A fitted model's guesses (not calculations):

Mg2N3SbSi2 (No. 5), nitrogen-site vacancy | ML-r2SCAN with HSE06 band edges (remark: further charges may be stable) | E(0/-1) - E_VBM: 2.0 eV
As2GeK2 (No. 72), arsenic self-interstitial | ML-r2SCAN with HSE06 band edges (remark: further charges may be stable) | E(0/-1) - E_VBM: 0.8 eV
PbSe (No. 225), lithium substituting for lead | ML-DD-RSH-CAM (remark: further charges may be stable) | E(0/-1) - E_VBM: 0.0 eV
Al2B2BaO7 (No. 155), nitrogen substituting for oxygen | ML-HSE06 (remark: further charges may be stable) | E(0/-1) - E_VBM: 3.1 eV
orthorhombic perovskite CoO3Y, cobalt self-interstitial | ML-HSE06 (remark: further charges may be stable) | E(0/-1) - E_VBM: 3.0 eV
InAs (P63mc), Mg on In's site | ML-r2SCAN+rVV10 with HSE06 band edges (remark: further charges may be stable) | E(0/-1) - E_VBM: 0.0 eV
Ga2N4ZnZr (No. 7), antisite gallium on the zinc sublattice | ML-DD-RSH-CAM (remark: further charges may be stable) | E(0/-1) - E_VBM: 3.9 eV
RaO2 (Pa-3), C on O's site | ML-r2SCAN with HSE06 band edges (remark: further charges may be stable) | E(0/-1) - E_VBM: 3.4 eV